Surrogate-model predictions

Calculations on I4/mcm TlInSe2(100) on P21/c GeS2(001) with surrogate r2SCAN+rVV10 yield a work of separation of 0.19 J/m².

Calculations on TaB₂(101̄1) [P6/mmm] grown on Ga₄GeO₈(001) [C2/m] with surrogate r2SCAN+rVV10 (remark: this method failed a lab check: work of separation) yield a work of separation of 1.64 J/m².

With surrogate r2SCAN+rVV10, we obtain for Pd₃B(001) [Pnma] grown on CoSi(110) [P2₁3] a work of separation of 3.23 J/m².

With surrogate r2SCAN+rVV10, we obtain for HfIr₃(111) [Pm3̄m] grown on ZrW₂(111) [Fd3̄m] a work of separation of 6.01 J/m².